These calculated values have been blurred a little, so none is exact

diamond cubic Si, Au_{Si}–Fe_{i} center / approximate HSE06 / binding energy (positive if they attract) (Au_Si(0) + Fe_i(+1) → Au_Si–Fe_i(+1)) 0.96 eV
wurtzite AlN, Y_{Al}–Y_{Al} center / approximate HSE06 / binding energy (positive if they attract) (Y_Al(0) + Y_Al(0) → Y_Al–Y_Al(0)) -0.23 eV